# Approximate values from a learned model for materials that may not exist (not calculations)

1. triclinic Hf$_{3}$MoN$_{6}$ (space group P$\bar{1}$): ML-r2SCAN shear modulus 100 GPa
2. Mg2AgZn3 (space group R-3m): ML-r2SCAN bulk modulus K 81 GPa
3. Rh(111)/SiC(110) (F$\bar{4}$3m) stack: ML-r²SCAN+rVV10 (remark: this method failed a lab check) interface separation energy 4.01 J/m2
4. AgAlO2 (space group P63/mmc), Ho on Ag's site: ML-HSE06 (remark: further charges may be stable; 4f levels left out) charge-state transition level (0/+) referenced to the VBM 2.49 eV
5. orthorhombic Ti$_{8}$Si$_{16}$O$_{3}$ (space group Pccm): ML-r2SCAN predicted band gap E$_{g}$ 0.00 eV
6. RbCu2Sb (space group C2/m): ML-vdW-DF3-opt2 formation enthalpy -0.11 eV atom⁻¹
7. orthorhombic LiBe$_{2}$BO$_{4}$ (space group Pmn2$_{1}$): ML-r2SCAN electron effective mass m* 0.60 m_e
8. tetragonal Ti$_{8}$VCo (space group P4/m): ML-r2SCAN formation enthalpy -0.01 eV atom⁻¹